Estimated by a model fitted to DFT

The nearest-neighbour configuration of interstitial Li and a single P atom replacing Si in 4H-SiC [P63mc] was studied in surrogate HSE06, where its energy released by the reaction P_Si(+1) + Li_i(+1) → P_Si–Li_i(+2) equals -0.43 eV.

The As_O-W_Hf complex in monoclinic HfO2 was studied in ML-HSE06, where its charge-conserving binding energy for As_O(-1) + W_Hf(-1) → As_O–W_Hf(-2) equals 0.76 eV.